Approximate values: calculated results with some random noise added.

The approximate HSE06 hybrid DFT prediction for the binding energy (positive if they attract) (between neutral defects) of the complex formed by substitutional B and substitutional Be in C (Fd3̄m) is 1.78 eV.
The approximate r2SCAN (VASP, unrelaxed, k points: 4, spin orbit: False) shift of the electron barrier for the In-doped a-Ti₀.₅₀(Si,Ge)0.50/Si₀.₅Ge₀.₅ contact (sample 10, dopant on Ge site 3 in plane 5, with 2 Ge and 2 Si neighbors) is about 0.7 eV.
At the approximate HSE06 + SOC level, the segregation energy from the bulk for the Se-doped a-Ti₀.₅₀Si₀.₅₀/Si contact (sample 8, dopant on Si site 13 in the film, coordination 6 Ti + 1 Si) is about -2.13 eV.
For an oxygen divacancy in monoclinic HfO₂ (P2₁/c), the transition level above valence band (+4/+3) expected from approximate PBE0 is 3.1 eV.
For vacancy-assisted diffusion of substitutional S on O sites in monoclinic ZrO₂ (2+ charge state), the approximate r2SCAN meta-GGA upper bound on the migration barrier (in all three dimensions) is 2.4 eV.
For a system consisting of the 2D heterostructure MoSeS/MoS₂ (remark: this method failed a lab check: barrier for holes), the approximate r2SCAN+rVV10 with HSE06 band edges hole barrier from the lower sheet into the upper is about 0.17 eV.
Going by approximate HSE06 hybrid DFT, the binding energy (positive if they attract) (between neutral defects) for C on N's site next to Ge on Si's site in β-Si3N4 (P63/m) should be about 0.07 eV.
Going by approximate r2SCAN+rVV10 with HSE06 band edges, the valence offset (film less substrate) for InP(110) (F4̄3m)/Y₃TaO₇(100) (C222₁) should be 2.63 eV.
The approximate HSE06 hybrid DFT result for the transition level above valence band (+2/+1) of the complex formed by a P substitutional on Si and a Si monovacancy in zircon (ZrSiO₄) (remark: the host may rearrange around P_Si–v_Si(+2); P_Si–v_Si(+1) can rearrange into a lower defect; the host may rearrange around P_Si–v_Si(+1); P_Si–v_Si can rearrange into a lower defect; a lower state of P_Si–v_Si(+2) may be missing) is about 1.22 eV.
Turning to silicon substituted for aluminum or indium at the interface between In₀.₅Al₀.₅As and the InP(001) substrate (sheet concentration of 1.43×10¹⁴ atoms/cm²), the approximate r2SCAN meta-GGA segregation energy (from the interior of In0.5Al0.5As) amounts to -0.30 eV.
System: Sb in place of N at the interface of Al0.25Ga0.75N on GaN(0001) (2.85×10¹⁴ per cm²); functional: approximate r2SCAN meta-GGA; partition energy (inside Al0.25Ga0.75N less inside GaN): about 0.4 eV.
We consider the complex formed by an In substitutional on Hf and a La substitutional on Hf in baddeleyite-type HfO₂ (remark: the host may rearrange around In_Hf–La_Hf(+2); the host may rearrange around In_Hf–La_Hf(+1); a lower state of In_Hf–La_Hf(+1) may be missing), for which the approximate r2SCAN meta-GGA transition level above valence band (+2/+1) is about -0.40 eV.
Density functional theory with approximate r2SCAN+rVV10 with HSE06 band edges puts the hole barrier from the lower sheet into the upper for the 2D heterostructure ZrSSe/MoSeS (remark: this method failed a lab check: barrier for holes) at about -0.46 eV.
Property: binding energy (positive if they attract) (between neutral defects); system: the complex formed by a Be substitutional on Ga and an O monovacancy in beta-Ga₂O₃ (C2/m); approximate HSE06 hybrid DFT value: about 1.90 eV.
